Cu3Au(111) deposited on orthorhombic perovskite-type LaScO3(001) by ML-r²SCAN+rVV10 with HSE06 band edges => n-type Schottky barrier 2.7 eV
RuAl(110) deposited on thortveitite-type Y2Si2O7(110) by ML-r²SCAN+rVV10 with HSE06 band edges => n-type Schottky barrier 2.4 eV
Ir(111) deposited on B-type pentoxide-type Nb2O5(110) by ML-r²SCAN+rVV10 with HSE06 band edges => n-type Schottky barrier 1.5 eV
K(110) on SiO2(0001) (quartz structure) by ML-r²SCAN+rVV10 with HSE06 band edges => n-type Schottky barrier 0.6 eV